Values estimated by a neural network for known or invented materials.

formula & symmetry & method & result \\
\hline
Er7Ta7Ir43Pt3Rh12 & Pmma & ML-r2SCAN, quasi-harmonic to first order & r²SCAN orientation-averaged coefficient of linear thermal expansion at 300 K 6.9 ppm/K \\
C21H14ClNO & P-1 & ML-r2SCAN, quasi-harmonic to first order & r²SCAN orientation-averaged coefficient of linear thermal expansion at 300 K 21.5 ppm/K \\
HfZrTaAl & Amm2 & ML-r2SCAN, quasi-harmonic to first order & r²SCAN orientation-averaged coefficient of linear thermal expansion at 300 K 7.5 ppm/K \\
PdPt3 & Pm-3m & ML-DFT (r2SCAN) & orientation-averaged linear expansion coefficient α(300 K) 10.3 ppm/K \\